hexagonal FeBi in P6₃/mmc, No. 194, (10-10) slab by ML-r²SCAN => work function 4.33 eV